Estimated by a model fitted to DFT

{"formula": "wurtzite zinc oxide", "case": "interstitial Ru diffusion, q=+3", "xc": "ML-predicted r2SCAN", "migration barrier [eV]": 1.22}
{"formula": "bixbyite scandium oxide", "case": "interstitial Ge diffusion, q=+2", "xc": "ML-estimated r2SCAN", "migration barrier [eV]": 1.65}
{"formula": "diamond-cubic carbon", "case": "C-vacancy-assisted migration of C-site Br, q=-1", "xc": "surrogate r2SCAN", "migration barrier [eV]": 8.62}
{"formula": "ZrO2", "sg": "P42/nmc", "case": "C migration by the interstitial mechanism, tetragonal, charge -2", "xc": "ML-predicted r2SCAN", "migration barrier [eV]": 1.65}